Machine-learning estimates, not calculations

crystal, case, functional, remark, result
4H-SiC, Be on Si's site next to Se on Si's site, estimated HSE06, shallow levels aren't counted, +1/0 ionization level above the VBM 0.26 eV
α-Al2O3, Ag substituting for Al next to Si replacing an Al atom, ML-HSE06, shallow levels aren't counted, +1/0 charge-state transition energy above the VBM 0.93 eV
monoclinic HfO2, 1NN complex of the Cd_Hf substitutional defect with a single Nb atom replacing Hf, surrogate HSE06, shallow levels aren't counted, +1/0 ionization level above the VBM 0.86 eV
m-ZrO2, single In atom replacing Zr adjacent to the Li interstitial, ML-estimated HSE06, shallow levels aren't counted, transition level above valence band (+1/0) 0.38 eV
zinc-blende GaAs, 1NN complex of Mg at a site normally held by Ga with Cu at a site normally held by Ga, ML-estimated HSE06, shallow levels aren't counted, thermodynamic -1/-2 level above the valence band 0.43 eV